Surrogate-model predictions

| Crystal | Case | Theory | Stabilization energy of the pair in B_Hf(+1) + Lu_Hf(-1) → B_Hf–Lu_Hf(0) [eV] |
|---|---|---|---|
| monoclinic HfO2 | complex of B occupying one Hf site and Lu occupying one Hf site at nearest-neighbour separation | surrogate HSE06 | 1.26 |